Machine-learning estimates, not calculations

Q: What does ML-hybrid DFT (HSE06) give for Mn interstitial migration in rutile GeO2 (q = +1)?
A: The migration barrier is 0.75 eV.

Task: estimate the estimated hybrid DFT (HSE06) result for the complex formed by Br on the N site and the H interstitial in w-AlN.
Answer: binding energy (positive if they attract) (Br_N(+2) + H_i(-1) → Br_N–H_i(+1)) 1.74 eV

Task: estimate the ML-hybrid DFT (HSE06) result for the complex formed by C on the Be site and W on the Be site in alpha-BeO (remark: shallow levels aren't counted).
Answer: transition level below conduction band (0/-2) 2.76 eV

Q: What does ML-predicted DFT (r2SCAN) give for Ar interstitial migration in zircon-type HfSiO4 (q = -2)?
A: The migration barrier is 0.58 eV.

Q: What does surrogate hybrid DFT (HSE06) give for the complex formed by the Li interstitial and the Mn interstitial in anatase TiO2 [#141]?
A: The binding energy (positive if they attract) (Li_i(+1) + Mn_i(+5) → Li_i–Mn_i(+6)) is -0.24 eV.

Task: estimate the ML-estimated hybrid DFT (HSE06) result for the complex formed by Sn on the Al site and the Cr interstitial in rhombohedral perovskite LaAlO3.
Answer: binding energy (positive if they attract) (Sn_Al(+1) + Cr_i(+1) → Sn_Al–Cr_i(+2)) -0.08 eV

Task: estimate the ML-predicted hybrid DFT (HSE06) result for the complex formed by F on the As site and Nb on the Ga site in zincblende GaAs [#216] (remark: shallow levels aren't counted).
Answer: transition level above valence band (0/-2) 1.29 eV

Task: estimate the ML-estimated hybrid DFT (HSE06) result for the complex formed by O on the C site and Re on the C site in 4H-SiC (remark: shallow levels aren't counted).
Answer: transition level below conduction band (+1/0) 0.71 eV

Task: estimate the ML-predicted hybrid DFT (HSE06) result for the complex formed by Mn on the Si site and O on the N site in beta-Si3N4.
Answer: binding energy (positive if they attract) (Fermi level at the conduction band's bottom) -1.26 eV

Task: estimate the ML-DFT (r2SCAN) result for vanadium migration by the interstitial mechanism in InGaZnO4 [P2/m] (ordered crystalline, charge +4).
Answer: migration barrier 1.41 eV

Q: What does estimated hybrid DFT (HSE06) give for the complex formed by Zr on the Ga site and the H interstitial in wurtzite GaN [#186]?
A: The binding energy (positive if they attract) (Fermi level at mid-gap) is -0.24 eV.

Task: estimate the ML-predicted hybrid DFT (HSE06) result for Cr migration by the interstitial mechanism in InP [F-43m] (zinc-blende, charge +3).
Answer: migration barrier 1.51 eV

Task: estimate the ML-hybrid DFT (HSE06) result for Si on Sn's site next to a vacancy of O in rutile SnO2 [P42/mnm] (remark: shallow levels aren't counted).
Answer: transition level above valence band (+1/0) 2.8 eV

Task: estimate the surrogate hybrid DFT (HSE06) result for the complex formed by Mg on the Al site and O on the As site in zincblende AlAs.
Answer: binding energy (positive if they attract) (Fermi level at the valence band's top) 1.39 eV

Q: What does surrogate hybrid DFT (HSE06) give for Bi on C's site next to Ti on C's site in C [Fd-3m] (remark: shallow levels aren't counted)?
A: The transition level above valence band (+1/0) is 2.76 eV.

Task: estimate the estimated DFT (r2SCAN) result for vanadium migration by the interstitial mechanism in YOF [R-3m] (rhombohedral, charge +3).
Answer: migration barrier 1.92 eV

Q: What does surrogate hybrid DFT (HSE06) give for Se interstitial migration in zincblende ZnTe (q = 0)?
A: The migration barrier is 0.74 eV.

Q: What does ML-predicted hybrid DFT (HSE06) give for the complex formed by P on the W site and Re on the W site in 2H-WS2 [#194]?
A: The binding energy (positive if they attract) (P_W(-1) + Re_W(+1) → P_W–Re_W(0)) is 0.42 eV.

Task: estimate the ML-predicted hybrid DFT (HSE06) result for the complex formed by the Be interstitial and a Hf interstitial in HfZrO4 [#7] (atomically ordered alloy).
Answer: binding energy (positive if they attract) (Be_i(0) + Hf_i(-2) → Be_i–Hf_i(-2)) 1.13 eV

Task: estimate the ML-predicted hybrid DFT (HSE06) result for the complex formed by Br on the O site and the Na interstitial in monoclinic HfO2 [#14].
Answer: binding energy (positive if they attract) (between neutral defects) 0.87 eV

Task: estimate the ML-hybrid DFT (HSE06) result for Te interstitial migration in α-quartz SiO2 (q = +1).
Answer: migration barrier 0.53 eV

Q: What does ML-predicted hybrid DFT (HSE06) give for the complex formed by an Al vacancy and the Cu interstitial in alpha-Al2O3 (remark: shallow levels aren't counted)?
A: The transition level above valence band (+2/+1) is 0.66 eV.

Q: What does estimated hybrid DFT (HSE06) give for B interstitial migration in orthorhombic Si2N2O (q = +1)?
A: The migration barrier is 1.42 eV.

Q: What does ML-DFT (r2SCAN) give for He interstitial migration in fcc Rh?
A: The migration barrier is 0.37 eV.